{"formula": "Ba₁₀ClH₇N₄O₇", "sg": "P1̄, triclinic", "xc": "ML-DFT-HSE06", "estimated electronic band gap [eV]": 3.1}
{"formula": "film of titanium aluminide (110) on Bi₂Se₃O₁₀ (111̄)", "xc": "ML-r²SCAN+rVV10 with HSE06 band edges", "remark": "this method failed a lab check", "Schottky barrier height for electrons [eV]": 1.3}
{"formula": "CrO₈Ta₂Zn₂(110)", "sg": "C2/c, monoclinic", "case": "from the bulk band edges", "xc": "ML-DFT-HSE06", "valence band maximum below the vacuum level [eV]": 4.9}
{"formula": "Ba₄Cd₄O₂₈SbV₇", "sg": "P1, triclinic", "xc": "ML-r²SCAN+U", "bulk elastic modulus [GPa]": 65}
{"formula": "Ba₂GaNbO₆", "sg": "Fm3̄m, cubic", "case": "W-on-Nb substitution", "xc": "ML-r²SCAN with HSE06 band edges", "remark": "further charges may be stable", "(+/0) thermodynamic transition level above the valence band edge [eV]": 3.8}
{"formula": "amorphous Si60Al19B16La5 oxide", "xc": "ML-r²SCAN+rVV10", "remark": "a learned potential made the glass", "material density [g/cm3]": 2.5}
{"formula": "R-3m Pt2Te3(0001) on P-3m1 Sm2Se2S(0001)", "xc": "ML-r²SCAN+rVV10 with HSE06 band edges", "remark": "this method failed a lab check; 4f levels left out", "Schottky barrier height for electrons [eV]": 0.6}
{"formula": "melt-quenched amorphous 83.7ZnO-16.3Li₂O (mol%)", "xc": "ML-r²SCAN+rVV10", "remark": "a learned potential made the glass", "modulus of elasticity in tension [GPa]": 82}